Predictions of a model fitted to DFT for possibly hypothetical materials (not calculations):

According to ML-HSE06, F on S's site in C7H4S3 (C2/c) (remark: further charges may be stable) has a transition level above valence band (+1/0) of 0.59 eV.
At the ML-r²SCAN with HSE06 band edges level, an Al-on-Ca antisite defect in Ca3Al2F12 (Ia-3d, no. 230) (remark: further charges may be stable) shows a transition level above valence band (+1/0) of 7.84 eV.
At the ML-HSE06 level, a Ho-for-Ca substitution in CaMoO4 (I41/a, no. 88) (remark: further charges may be stable; 4f levels left out) shows a transition level above valence band (+1/0) of 4.07 eV.
At the ML-r²SCAN+rVV10 with HSE06 band edges level, a Se-on-Ca antisite defect in Ca2Ga2Se5 (P-3m1, no. 164) (remark: further charges may be stable) shows a transition level above valence band (+1/0) of 0.47 eV.
At the ML-HSE06 level, a Pt-for-As substitution in GaAs (F-43m, no. 216) (remark: further charges may be stable) shows a transition level above valence band (+1/0) of 0.43 eV.
According to ML-HSE06, O vacancy in PuSiB6O14 (P-31m) (remark: further charges may be stable) has a transition level above valence band (+1/0) of 2.44 eV.
At the ML-HSE06 level, a vanadium-for-Ge substitution in GeS (Pnma, no. 62) (remark: further charges may be stable) shows a transition level above valence band (+1/0) of 0.21 eV.
According to ML-r²SCAN+rVV10 with HSE06 band edges, V on Ni's site in NiCd2ZnSe4 (I-4) (remark: further charges may be stable) has a transition level above valence band (+1/0) of 1.27 eV.
At the ML-r²SCAN with HSE06 band edges level, O on P's site in ZnP2 (P21/c) (remark: further charges may be stable) shows a transition level above valence band (+1/0) of 0.39 eV.
According to ML-DD-RSH-CAM, a Ce-for-Ca substitution in Ca2AgSbS4 (Fmm2, no. 42) (remark: further charges may be stable) has a transition level above valence band (+1/0) of 1.48 eV.
At the ML-DD-RSH-CAM level, a Mo-for-Sn substitution in In2SnO5 (Cmcm, no. 63) (remark: further charges may be stable) shows a transition level above valence band (+1/0) of 3.49 eV.
At the ML-r²SCAN with HSE06 band edges level, interstitial Sr in Sr2NbN3 (C2/c, no. 15) (remark: further charges may be stable) shows a transition level above valence band (+1/0) of 2.61 eV.